Task: estimate the ML-r2SCAN shifted to the HSE06 gap result for AlInO5Si in #62.
Answer: double refraction for 589 nm light 0.0251

Q: What does ML-r2SCAN+rVV10 shifted to the HSE06 gap give for ZnC2S2O6F6 in R-3?
A: The double refraction for 589 nm light is 0.029.

Q: What does ML-r2SCAN+rVV10 shifted to the HSE06 gap give for MnHgH8C7S2O4 in #1?
A: The double refraction for 589 nm light is 0.26.

Q: What does ML-r2SCAN+rVV10 shifted to the HSE06 gap give for YH5C2ClO3 in #9?
A: The double refraction for 589 nm light is 0.053.

Q: What does ML-r2SCAN+rVV10 shifted to the HSE06 gap give for AgCd2S4Sc in #121?
A: The double refraction for 589 nm light is 0.038.

Task: estimate the ML-r2SCAN shifted to the HSE06 gap result for As7O24Sr4V in #62.
Answer: double refraction for 589 nm light 0.038

Task: estimate the ML-r2SCAN shifted to the HSE06 gap result for Li4S5Zn3 in #160.
Answer: double refraction for 589 nm light 0.0206

Task: estimate the ML-r2SCAN shifted to the HSE06 gap result for Rb8ZrW6O24 in C2/m.
Answer: double refraction for 589 nm light 0.034

Task: estimate the ML-r2SCAN shifted to the HSE06 gap result for AsPSrZn2 in #63.
Answer: double refraction for 589 nm light 0.32

Task: estimate the ML-r2SCAN shifted to the HSE06 gap result for Gd12La3O36ScW4 in #173.
Answer: double refraction for 589 nm light 0.033

Task: estimate the ML-r2SCAN shifted to the HSE06 gap result for EuGeO7P2 in #62.
Answer: double refraction for 589 nm light 0.050

Q: What does ML-r2SCAN shifted to the HSE06 gap give for PSY in #62?
A: The double refraction for 589 nm light is 0.54.

Task: estimate the ML-r2SCAN shifted to the HSE06 gap result for CaTiV2O8 in I-4m2.
Answer: double refraction for 589 nm light 0.175

Task: estimate the ML-r2SCAN shifted to the HSE06 gap result for Br3O12Pr3S2Se in #9.
Answer: double refraction for 589 nm light 0.098

Q: What does ML-r2SCAN shifted to the HSE06 gap give for F7K3Pu in #8?
A: The double refraction for 589 nm light is 0.0165.

Q: What does ML-r2SCAN+rVV10 shifted to the HSE06 gap give for Br8Cl2H20I12Pa in #9?
A: The double refraction for 589 nm light is 0.150.